Formula  Space group  System  Functional  E_m [eV]
TlHg5Cl11  C2/m, #12  Tl_{i} migration, ion charge: 1, path: the easiest  ML-r2SCAN+rVV10 on a learned potential's paths  0.79
MgZn2WO6  C2/c, #15  Mg vacancy migration, ion charge: 2, path: the easiest  ML-r2SCAN on a learned potential's paths  1.92
BiGaO3  C2/c, #15  O vacancy migration, ion charge: -2, path: the easiest  ML-HSE06 on a learned potential's paths  0.52
RaAu2F12  P-4m2, #115  F vacancy migration, ion charge: -1, path: the easiest  ML-r2SCAN on a learned potential's paths  0.54
Sc5AsS6  P-1, #2  Sc_{i} migration, ion charge: 1, path: the easiest  ML-r2SCAN on a learned potential's paths  1.97
Ga2Te2S  R-3m  Ga migration by the interstitial mechanism, charge: 3, path: the easiest  ML-r2SCAN+rVV10 on a learned potential's paths  0.74
Sc4NiGe8  Pmm2, #25  Ni vacancy migration, path: the easiest  ML-r2SCAN on a learned potential's paths  1.31
cadmium metaarsenate  C2/m, #12  Cd vacancy migration, ion charge: 2, path: the easiest  ML-HSE06 on a learned potential's paths  1.31
aluminum sulfide  R-3c, #167  S_{i} migration, path: the easiest  ML-r2SCAN on a learned potential's paths  0.39
Y7Mn2Be12Ge8Ir18  P1, #1  Be vacancy migration, path: the easiest  ML-r2SCAN on a learned potential's paths  2.16
LuInO3  Pnma, #62  O vacancy migration, ion charge: -2, path: the easiest  ML-HSE06 on a learned potential's paths  0.42
Rb5Ag42  P4/mmm, #123  Ag vacancy migration, path: the easiest  ML-r2SCAN+rVV10 on a learned potential's paths  0.60
anti-bixbyite beryllium nitride  -  Be vacancy migration, ion charge: 2, path: the easiest  ML-HSE06 on a learned potential's paths  1.07
Sc5Al3  C2/m, #12  Sc vacancy migration, path: the easiest  ML-r2SCAN on a learned potential's paths  0.66
AsTe  P-3m1, #164  As vacancy migration, path: the easiest  ML-r2SCAN+rVV10 on a learned potential's paths  1.37
BaY2O2  I4/mmm  O migration by the interstitial mechanism, path: the easiest  ML-r2SCAN+rVV10 on a learned potential's paths  1.24
CsYCoSe3  Cmcm, #63  Se_{i} migration, path: the easiest  ML-HSE06 on a learned potential's paths  0.55
titanium triselenide  P2_1/m, #11  Se vacancy migration, path: the easiest  ML-HSE06 on a learned potential's paths  0.97
In2(CN2)3  R-3c  In migration by the vacancy mechanism, charge: 3, path: the easiest  ML-HSE06 on a learned potential's paths  1.58
Sr2GaNbO6  Fm-3m, #225  O vacancy migration, ion charge: -2, path: the easiest  ML-HSE06 on a learned potential's paths  0.73
Ca2Pt4Sn3  Cmce, #64  Pt_{i} migration, path: the easiest  ML-r2SCAN on a learned potential's paths  0.66
Li2CuFeO4  P-1, #2  Fe_{i} migration, ion charge: 2, path: the easiest  ML-HSE06 on a learned potential's paths  1.11
CoSi  P213  Co migration by the interstitial mechanism, path: the easiest  ML-r2SCAN on a learned potential's paths  1.23
Hf2O  P4_2/mnm, #136  O vacancy migration, path: the easiest  ML-r2SCAN on a learned potential's paths  2.42